Machine-learning estimates, not calculations

Q: What does ML-HSE06 give for B on the Hf sublattice directly beside Ni at a site normally held by Hf in HfO2 (space group Pca21)?
A: The binding energy of the complex formed via B_Hf(-3) + Ni_Hf(-3) → B_Hf–Ni_Hf(-6) is -0.46 eV.